Provenance: each value below was estimated by a machine-learned model emulating the named method, and none was calculated or measured. Some random noise has been added.

Question: For an interstitial Li atom held at the Ga3V cluster in diamond cubic Si (Fd-3m), what is the attachment energy (one extra neutral interstitial joining a neutral cluster, positive if bound) in surrogate hybrid DFT (HSE06)? Answer: about 1.3 eV.
At the surrogate DFT (r2SCAN) level, the segregation energy (minimum dopant energy over interface sites minus its energy within the semiconductor) for an extra Cu atom between lattice sites at the buried interface of Pt3Ga-covered Si(001) (remark: an idealized interface) is about -1.86 eV.
The relaxed adhesion energy (work per area to split the interface, minimized over which surface keeps the impurity) obtained with surrogate r2SCAN+rVV10 for Al(111) deposited over Zr at a coverage of 0.43 ML on β-silicon nitride-type Si3N4(10-10) (remark: this method failed its lab check) is about 3.34 J/m^2.
The surrogate hybrid DFT (HSE06) value of the association energy (positive if bound) for neutral pair from neutral constituents for a B–Cr defect pair (Bᵢ–Crᵢ) in cassiterite (SnO₂) is -0.89 eV.
Modelling one vanadium atom in an interstitial position at the V4As3/Si(111) interface (remark: an idealized interface) with surrogate DFT (r2SCAN), one finds that the interfacial segregation energy is -1.97 eV.
Our surrogate hybrid DFT (HSE06) estimate of the incremental interstitial binding energy for interstitial Al trapped by a complex of one vacancy and one B on adjoining lattice sites in diamond-cubic Ge (Fd-3m) (remark: all defects neutral) is 5.8 eV.
The segregation energy (negative when the best interface site is more stable than a site inside the semiconductor) that surrogate DFT (r2SCAN) assigns to an extra Nb atom between lattice sites at an interface site in the Ga/Si(001) stack (remark: an idealized interface) is about -2.1 eV.
